# Values estimated by a neural network for materials that may not exist

Compound	Space group	Theory	Intensity of the strongest IR band [km/mol]
C23H29O4P	P1	ML-DFT-r2SCAN	1343
Fe3Mg10P16Se6	R-3m	ML-DFT-r2SCAN	2333